| crystal | space group | system | method | remark | result |
|---|---|---|---|---|---|
| junction between PbZr0.25Ti0.75O3 and SrHf0.25Sn0.75O3 on a (001) Ba0.5Pb0.5Hf0.25Sn0.75O3 substrate | - | - | an ML model of a dielectric-dependent hybrid + SOC | this method failed a lab check | conduction band discontinuity ΔEc (positive if higher in the second layer) 1.17 eV |
| Sc5Zn30Co18Rh12 | P2/c | (010) slab | an ML model of the study of adsorption in HSE06 (starting from r²SCAN's structures) | - | DFT-HSE06 adsorption energy of atomic oxygen -0.77 eV |
| K2HfSi3S9 | P63/m | (10-12) surface | ML-r2SCAN | - | IP 5.38 eV |
| Eu4Sn2I3Br9 | P-3m1 | - | ML-r2SCAN | - | mh 34 m₀ |
| monolayer WSi2N4 on Zn(10-10) | - | - | ML-r²SCAN+rVV10 with HSE06 band edges | this method failed a lab check | n-type barrier height 1.17 eV |
| Sc3Zr6C8 | P42/nmc | - | ML-r2SCAN | - | estimated energy gap 0.00 eV |
| CuAu(101)/VN(110) | - | - | ML-r²SCAN+rVV10 | this method failed a lab check | work of separation W_sep 2.44 J/m^2 |
| HfCO4 | P-1 | - | ML-r²SCAN+rVV10 | - | estimated energy gap 4.72 eV |
| monolayer MoSi2N4 on NbC(100) | - | - | ML-r²SCAN+rVV10 with HSE06 band edges | this method failed a lab check | n-type barrier height 0.05 eV |
| TlErS2(0001) [R-3m] on top of Rb2S5(001) [P212121] | - | - | ML-r²SCAN+rVV10 with HSE06 band edges | 4f levels left out | valence band discontinuity ΔEv (positive if higher in the film) 1.24 eV |
| Mg(NH3)2Br2 | Pnma | - | ML-DD-r²SCANH with spin-orbit coupling | - | estimated energy gap 7.42 eV |
| C15H13BrN2 | P-1 | - | ML-r²SCAN+rVV10 | - | CBM effective mass 5.9 m₀ |